ML estimates for known or invented materials (not simulated directly).

ML-r²SCAN predicts that V4AcSe2O (P-6m2) has a ρλ product along the least favorable axis of 100 ×10⁻¹⁶ Ω m².
ML-r²SCAN predicts that LiSmAl9Co2Cu2 (Pbam) has a ρλ product along the least favorable axis of 49.2 ×10⁻¹⁶ Ω m².